A fitted model's guesses for known or invented materials.

We ran ML-r²SCAN on UNi2Al10 [I-42m] and found that its predicted energy gap is 0.00 eV.
We ran ML-r²SCAN on YCu2B3Ir5 [P4/mmm] and found that its predicted energy gap is 0.00 eV.